README: all listed values are machine-learned estimates of what the stated method would give and should not be cited as calculations or measurements. Some random noise has been added.

In the ML-HSE06 description of a single Bi atom replacing Al immediately neighbouring the La monovacancy in rhombohedral LaAlO3 (remark: all defects neutral), the binding energy is about 5.1 eV.
In the case of Sc5Si3 (Mn5Si3 type) on Si(111) with interstitial Al at the interface (remark: an idealized interface), the solute segregation energy (energy with the dopant at its preferred interface site less that with it in the semiconductor) from ML-r2SCAN is about -2.2 eV.
According to ML-r2SCAN, the relaxed separation work for the TiAl(101)/anti-rutile-type Ti2N(101) junction incorporating Cr at 0.62 monolayer coverage (remark: not checked against measurements) equals 4.05 J/m².
With ML-HSE06, the neutral complex binding energy for the 1NN complex of the Ru-on-W substitution with substitutional C on the W site in monolayer WS2 is 1.7 eV.
Applied to a vacancy decorated with two Te and one Be on adjacent substitutional sites in germanium, ML-HSE06 gives the total binding energy (fully separated minus clustered, neutral charge states throughout) as 5.7 eV.
The segregation energy per dopant atom for the F_i defect at the plane of contact between IrO2 and Si(110) (remark: an idealized interface), according to ML-r2SCAN, is about -1.9 eV.
As for a single Co atom replacing Si next to Se on the Si sublattice in Si, the binding energy (neutral pair relative to its separate neutral parts, positive if bound) with ML-HSE06 comes out at 1.6 eV.
For B-ended aluminium diboride-type HfB2(0001) covered first with 11.8 atoms/nm² of S and then with Al(111) (remark: not checked against measurements), we find the ML-r2SCAN work of separation (relaxed separated slabs minus the joined interface, per unit area, with the impurity on its preferred side) to be 1.1 J/m2.
Density functional theory with ML-r2SCAN puts the bulk-to-interface segregation energy for an interface between amorphous HfTiO4 and Si(001) containing interstitial Al (remark: an idealized interface; a learned potential made the glass) at -3.77 eV.
The complex binding energy (sum of the two neutral formation energies minus that of the neutral pair) obtained with ML-HSE06 for a complex of In on the Si sublattice and interstitial Ru at nearest-neighbour separation in silicon is 1.3 eV.
What does ML-r2SCAN+rVV10 give for the impurity-modified work of separation of a layer of W(110) on a substrate of Si-ended 312 MAX-type Ti3SiC2(0001) with F at an areal density of 11.1 nm^-2 sandwiched between them (remark: this method has passed no lab check, and failed one on pairs that react)? 1.2 J/m2.
